Machine-learning estimates, not calculations

Task: estimate the ML-HSE06 result for the Li–vacancy complex (Li_Hf–V_Hf) in HfZrO4 in Pc (an ordered alloy) (remark: shallow levels aren't counted).
Answer: charge-state transition level (3-/4-) referenced to the VBM 2.16 eV